Machine-learning estimates, not calculations

Calculations on Fd-3m LuRh2(111) on P-62m Pd2Ge(10-10) with ML-r2SCAN+rVV10 yield a work of separation (WoS) of 3.47 J/m^2.
Calculations on a CoSi2 (110) [Fm-3m]/Rh2P (110) [Fm-3m] stack with ML-r2SCAN+rVV10 yield a work of separation (WoS) of 3.78 J/m^2.